Estimated by a model fitted to DFT

Within ML-predicted HSE, a complex of an interstitial Fe atom and Sb at the Zn position in ZnO (zinc(II) oxide) is found to have a pair binding energy (Sb_Zn⁺ + Feᵢ⁰ -> (Sb_Zn–Feᵢ)⁺, energy cost of separating the pair) of 0.32 eV.

In on W's site next to a vacancy of S in 2H-WS2 [P63/mmc] was studied in surrogate HSE, where its pair binding energy (neutral defects, energy cost of separating the pair) equals 0.58 eV.

Ge on Ga's site next to interstitial Ni in wurtzite GaN [P63mc] was studied in ML-estimated HSE, where its pair binding energy (Ge_Ga⁺ + Niᵢ²⁺ -> (Ge_Ga–Niᵢ)³⁺, energy cost of separating the pair) equals -1.23 eV.

Within ML-estimated HSE, a complex of a vacant Si site and C at the O position in α-quartz silicon dioxide is found to have a pair binding energy (neutral defects, energy cost of separating the pair) of 6.77 eV.

The Re–vacancy pair moving on the Sc sublattice in bixbyite scandium(III) oxide (net charge -4) was studied in ML-r²SCAN, where its migration barrier equals 2.77 eV.

A complex of W at the Al position and B at the Al position in AlN (aluminium nitride) was studied in ML-predicted HSE, where its pair binding energy (B_Al⁰ + W_Al²⁺ -> (B_Al–W_Al)²⁺, energy cost of separating the pair) equals 0.34 eV.

B interstitial migration in ordered crystalline indium gallium zinc oxide (singly positive) was studied in estimated r²SCAN, where its migration barrier equals 1.17 eV.

A complex of Sc at the Ge position and Mn at the Ge position in alpha-quartz germanium oxide [P3₁21, No. 152] was studied in ML-estimated HSE, where its pair binding energy (Mn_Ge⁻ + Sc_Ge⁻ -> (Mn_Ge–Sc_Ge)²⁻, energy cost of separating the pair) equals -0.59 eV.

Within ML-predicted HSE, a complex of Sn at the Al position and Ca at the Al position in AlAs (aluminium arsenide) is found to have a pair binding energy (Fermi level at the conduction band minimum, energy cost of separating the pair) of 0.34 eV.

Within surrogate HSE, a complex of La at the Hf position and Be at the Zr position in monoclinic HfZrO₄ (hafnium zirconate) [Pc, No. 7] (long-range-ordered alloy) is found to have a pair binding energy (Be_Zr⁺ + La_Hf⁰ -> (Be_Zr–La_Hf)⁺, energy cost of separating the pair) of 1.68 eV.

Within surrogate r²SCAN, the Ta–vacancy pair moving on the La sublattice in hexagonal lanthanum(III) oxide (triply negative) is found to have a migration barrier of 1.92 eV.

Within ML-estimated HSE, a complex of W at the Hf position and Na at the Hf position in ferroelectric orthorhombic hafnium dioxide is found to have a pair binding energy (Fermi level in the middle of the gap, energy cost of separating the pair) of 1.43 eV.

A complex of the Al self-interstitial and a vacant O site in alpha-aluminium oxide [R3̄c, No. 167] was studied in surrogate HSE, where its pair binding energy (Va_O⁻ + Alᵢ⁻ -> (Va_O–Alᵢ)²⁻, energy cost of separating the pair) equals 4.04 eV.

F on Si's site next to interstitial Cr in 4H-SiC [P63mc] was studied in ML-HSE, where its pair binding energy (Fermi level at the conduction band minimum, energy cost of separating the pair) equals 3.68 eV.

Within ML-predicted HSE, a complex of an interstitial Li atom and Ge at the Ga position in GaAs (gallium(III) arsenide) is found to have a pair binding energy (neutral defects, energy cost of separating the pair) of -0.08 eV.

The C–vacancy pair moving on the Te sublattice in ZnTe (zinc telluride) (net charge 0) was studied in ML-estimated r²SCAN, where its migration barrier equals 1.86 eV.

A complex of Zn at the Ce position and Re at the Ce position in ceria (cerium(IV) oxide) was studied in ML-HSE (remark: shallow levels aren't counted), where its (3+/4+) transition level above the valence band equals 0.26 eV.

Within surrogate HSE, a complex of P at the B position and N at the As position in cubic boron monoarsenide is found to have a pair binding energy (N_As⁰ + P_B⁺ -> (N_As–P_B)⁺, energy cost of separating the pair) of 1.44 eV.

A complex of a substitutional Mo atom and a substitutional C atom in Ge (germanium) was studied in ML-estimated HSE, where its pair binding energy (Fermi level at the valence band maximum, energy cost of separating the pair) equals -0.03 eV.

Mo migration by the interstitial mechanism in InP [F-43m] (zinc-blende, charge +3) was studied in ML-r²SCAN, where its migration barrier equals 1.67 eV.

Within ML-HSE, a vacancy of Si next to interstitial Be in zinc-blende SiGe [F-43m] (an ordered alloy) is found to have a pair binding energy (Va_Si⁰ + Beᵢ⁰ -> (Va_Si–Beᵢ)⁰, energy cost of separating the pair) of 2.12 eV.

Within surrogate HSE, C on O's site next to Zn on Sn's site in rutile SnO2 [P42/mnm] (remark: shallow levels aren't counted) is found to have a (0/2+) transition level above the valence band of 2.48 eV.

Within ML-HSE, a complex of a vacant N site and Sc at the B position in cubic boron nitride (remark: shallow levels aren't counted) is found to have a (-/0) acceptor level above the valence band of 4.1 eV.

A complex of an interstitial C atom and Re at the Si position in tetragonal ZrSiO₄ (zirconium orthosilicate) [I4₁/amd, No. 141] was studied in ML-estimated HSE (remark: shallow levels aren't counted), where its (6+/7+) transition level above the valence band equals 1.5 eV.